# Properties predicted by machine learning for possibly hypothetical materials (not calculations)

Calculations on the β-Ga₂O₃(100)/ZrAl₃ interface with ML-r2SCAN yield a γ_int of -2.31 J/m^2.
With ML-r2SCAN, we obtain for PtAl2 on InAlAs2(001) a γ_int of 0.94 J/m^2.
With ML-r2SCAN, we obtain for Pd2As on diamond(001) a γ_int of 4.35 J/m^2.
With ML-r2SCAN, we obtain for the GaP(001)/Ni₃B interface a γ_int of 0.83 J/m^2.
Calculations on the α-Ga₂O₃(0001)/WN interface with ML-r2SCAN yield a γ_int of -1.16 J/m^2.
Calculations on Co on AlN(10-10) with ML-r2SCAN yield a γ_int of 3.41 J/m^2.
With ML-r2SCAN, we obtain for the GaAs(001)/TiB₂ interface a γ_int of 2.24 J/m^2.
With ML-r2SCAN, we obtain for the Si(001)/TaNi₃ interface, with interfacial Ga a γ_int of 0.41 J/m^2.